Machine-learning estimates, not calculations

| formula | method | remark | result |
|---|---|---|---|
| Pnma Ir3Si4(100) on R-3m PdCoO2(01-15) | estimated r2SCAN+rVV10 | - | interface separation energy 4 J/m^2 |
| tetragonal Y<sub>2</sub>BiO<sub>2</sub> (101) on top of fcc Au (111) | estimated r2SCAN+rVV10 | - | interface separation energy 1.3 J/m^2 |
| hexagonal Ta<sub>2</sub>GaC (0001) on top of A15 Nb<sub>3</sub>Te (110) | estimated r2SCAN+rVV10 | - | interface separation energy 4.7 J/m^2 |
| P-3m1 Sc2C(0001) on Im-3m Na(111) | estimated r2SCAN+rVV10 | - | interface separation energy 1.1 J/m^2 |
| cubic FeNi<sub>3</sub> (111) on top of hexagonal MoS<sub>2</sub> (0001) | estimated r2SCAN+rVV10 | this method failed a lab check: work of separation | interface separation energy 1.5 J/m^2 |
| I4/m Ba2CaWO6(101) on P63/mmc K3As(10-10) | estimated r2SCAN+rVV10 | - | interface separation energy 1 J/m^2 |
| hexagonal YCu<sub>5</sub> (0001) on top of tetragonal Sn (110) | estimated r2SCAN+rVV10 | - | interface separation energy 2.3 J/m^2 |
| Fe (110)/Al<sub>2</sub>SiO<sub>5</sub> (001) (andalusite type) interface | estimated r2SCAN+rVV10 | this method failed a lab check: a work of adhesion's change between two substrates | work of interfacial separation per unit area 1 J/m^2 |